OK so ScNb18Fe21Pt3 has an ML-estimated highest zone-center phonon frequency of 270 cm^-1.
NbTl3Te4 [I-43m, No. 217] | ML-estimated highest zone-centre phonon frequency | 211 cm⁻¹